# Machine-learning estimates (not simulated directly)

| crystal | symmetry | method | remark | net magnetization [μB per atom] |
|---|---|---|---|---|
| Al₇Ir₃O₁₅ | No. 5 | ML-r²SCAN | - | 0.000 |
| Hf₆Ga₂Sb | No. 164 | ML-r²SCAN | - | 0.000 |
| Na₃Li₃Mo₂N₆ | No. 26 | ML-r²SCAN | - | 0.000 |
| Ta3NbHo4 | P-6m2 | ML-r²SCAN | 4f moments left out | 0.001 |
| CsLa8InNiBi | P42/mmc | ML-r²SCAN | - | 0.003 |
| Sc₂HfP₃ | No. 12 | ML-r²SCAN | - | 0.000 |
| Fr₂LiPuI₆ | No. 225 | ML-r2SCAN+rVV10 | - | 0.420 |
| SrMnSiO₅ | No. 64 | ML-r2SCAN+U | - | 0.000 |